Estimated by a model fitted to DFT

{"compound": "cubic NiMnSb(100) with an orthorhombic NbB(001) overlayer", "method": "estimated r2SCAN+rVV10", "ideal work of separation (W_sep) [J/m2]": 4}